Estimated by a model fitted to DFT

{"formula": "m-HfO2", "case": "Ba_Hf-Te_O complex", "xc": "ML-estimated HSE06", "remark": "shallow levels aren't counted", "position of the +2/0 level above the VBM [eV]": 2.19}